Estimated by a model fitted to DFT

Q: What does estimated r2SCAN+rVV10 give for Pm-3m TmAu(110) covered by I4/mcm CoSn2(101)?
A: The interfacial work of separation is 2.1 J/m².

Task: estimate the estimated r2SCAN+rVV10 result for the rock salt-type KBr(110)/Ag(001) interface (remark: this method failed a lab check: a work of adhesion's change between two substrates).
Answer: interfacial work of separation 0.43 J/m²

Task: estimate the estimated r2SCAN+rVV10 result for the anti-rutile-type Ti2N(101)/Ni(111) interface (remark: this method has passed no lab check, and failed one on pairs that react).
Answer: interfacial work of separation 3.57 J/m²

Task: estimate the estimated r2SCAN+rVV10 result for P63/mmc ScAl3C3(0001) on F-43m ZnSe(100).
Answer: interfacial work of separation 2.37 J/m²

Task: estimate the estimated r2SCAN+rVV10 result for Fm-3m Ni(110) covered by P6/mmm HfB2(10-11).
Answer: interfacial work of separation 3.82 J/m²

Q: What does estimated r2SCAN+rVV10 give for the GeO2(101) (rutile type)/Al3Sc(111) interface (remark: this method failed a lab check: a work of adhesion's change between two substrates)?
A: The interfacial work of separation is 3.14 J/m².

Task: estimate the estimated r2SCAN+rVV10 result for I4/mcm Mo5Si3(100) on Fm-3m Tl2PtCl6(100) (remark: this method failed a lab check: work of separation).
Answer: interfacial work of separation 1.42 J/m²

Task: estimate the estimated r2SCAN+rVV10 result for P-6m2 WC(10-10) on Pm-3m Ti3AlN(110).
Answer: interfacial work of separation 5.29 J/m²

Q: What does estimated r2SCAN+rVV10 give for Im-3m Li(100) covered by P42/mnm Ti2N(111)?
A: The interfacial work of separation is 1.8 J/m².

Task: estimate the estimated r2SCAN+rVV10 result for Pm-3n Nb3Sn(111) covered by P6/mmm LaCu2(0001).
Answer: interfacial work of separation 3.66 J/m²

Task: estimate the estimated r2SCAN+rVV10 result for Pnma MoO3(100) covered by P63/mmc Co(0001) (remark: this method failed a lab check: work of separation).
Answer: interfacial work of separation 1.44 J/m²

Task: estimate the estimated r2SCAN+rVV10 result for P212121 BaSiO3(001) covered by I4/mmm MoSi2(001) (remark: this method failed a lab check: work of separation).
Answer: interfacial work of separation 0.9 J/m²

Task: estimate the estimated r2SCAN+rVV10 result for Fm-3m ScB12(110) on Pca21 ZrO2(110) (remark: this method failed a lab check: work of separation).
Answer: interfacial work of separation 2.89 J/m²

Q: What does estimated r2SCAN+rVV10 give for C2/m Pt3Si(11-1) on I-4 Ni3P(101)?
A: The interfacial work of separation is 3.28 J/m².

Task: estimate the estimated r2SCAN+rVV10 result for the Al2O3(11−20) (corundum type)/Os(0001) interface (remark: this method failed a lab check: a work of adhesion's change between two substrates).
Answer: interfacial work of separation 1.51 J/m²

Q: What does estimated r2SCAN+rVV10 give for Pbcn V2C(110) covered by P-6m2 TaN(11-20)?
A: The interfacial work of separation is 5.03 J/m².